compound  method  remark  static dielectric constant
glassy tantalum titanium oxide (Ti/(Ta+Ti) = 0.26)  ML-r2SCAN meta-GGA  a learned potential made the glass  21
amorphous Mo65Zr19Ca16 oxynitride with 11% N  ML-r2SCAN meta-GGA  a learned potential made the glass  16
glassy tin titanium scandium oxide (Ti/(Sn+Ti+Sc) = 0.3, Sc/(Sn+Ti+Sc) = 0.11)  ML-r2SCAN meta-GGA  a learned potential made the glass  18
glassy B<sub>0.931</sub>N<sub>0.069</sub>:H (13 at.% H, density 2.060 g/cm³)  ML-r2SCAN meta-GGA  a learned potential made the glass  12
glassy SiBON (26.6 at.% Si, 9.3 at.% B, 57.6 at.% O and 6.4 at.% N)  ML-r2SCAN meta-GGA  a learned potential made the glass  3.9
glassy NbSiInON (17.8 at.% Nb, 14.5 at.% Si, 4 at.% In, 31.8 at.% O and 31.8 at.% N)  ML-r2SCAN meta-GGA  a learned potential made the glass  18
glassy B-Y-O (cation ratio B:Y = 78:22)  ML-r2SCAN meta-GGA  a learned potential made the glass  7.1
glassy SiN<sub>0.449</sub> (density 2.482 g/cm³)  ML-r2SCAN meta-GGA  a learned potential made the glass  14
amorphous Si93Y7 oxynitride with 5% N  ML-r2SCAN meta-GGA  a learned potential made the glass  4.7
glassy WPON (18.5 at.% W, 11.8 at.% P, 39 at.% O and 30.7 at.% N)  ML-r2SCAN meta-GGA  a learned potential made the glass  13
amorphous Ge81Ni19 oxynitride with 29% N  ML-r2SCAN meta-GGA  a learned potential made the glass  9
glassy AlHfLaON (25.2 at.% Al, 9.1 at.% Hf, 9.1 at.% La, 30.6 at.% O and 26 at.% N)  ML-r2SCAN meta-GGA  a learned potential made the glass  16